Estimates, from a fitted model

For each compound: ML-estimated band-gap energy [eV]; ML-estimated melting temperature [K]; ML-estimated atomic volume [Å³]; ML-estimated thermal conductivity κ [W/mK]; ML-estimated static dielectric constant ε_s
LiZnGaO3: 4.32 1718 11.21 10.8 8.1
NaS0.02BrO2.98: 5.78 615 15.13 1.43 6.1
Be0.2Zn0.8GeAsP: 1.66 1175 20.7 7.4 12.4
NbNiO3 (C2/m): 2.40 1806 11.57 3.04 15.3
Cs3CoCu2I4Br5: 1.43 714 34.7 0.467 7.6
Bi2Se2S: 0.40 982 27.6 1.07 77
TaAg3O4: 2.02 1237 14.20 1.33 13.7
CsSc(TeO3)2 (Pnma, #62): 4.00 1246 18.07 1.20 11.9
C3InS4Cl: 3.00 525 24.1 1.63 6.2
V3Bi(SnO4)3: 1.84 1702 11.63 3.42 32.7
K2SrV2O7: 3.24 1153 16.52 1.73 8.9
Cs3Sm3Cu2Se8: 1.63 1330 30.4 0.66 12.8
Eu3Ag2Ge2Se6.8S1.2: 1.97 1163 25.5 0.66 12.8
K2Bi8Se12.48S0.52: 0.56 998 29.2 0.60 68
RbSbSe2O8: 3.97 915 16.13 1.95 9.7
HfZn2Se2S2: 1.76 1416 22.5 1.55 16.3
LuCl0.1Br2.9: 5.18 1194 33.1 1.13 7.0
K2Al3AgO6: 4.29 1575 15.14 2.41 7.9
TbNb2BiS8: 1.13 1405 21.9 1.05 33.1
Ge0.08Pb0.92Se0.9S0.1: 0.28 1193 28.2 0.97 237
KY(W2O5)2: 0.93 1896 12.65 3.87 16.0
HfSe5: 0.71 972 25.6 3.38 16.1
Ba2TmNbO6: 3.79 2720 14.80 3.15 36.9
Ag6PBrO5: 2.08 1014 15.74 0.69 10.1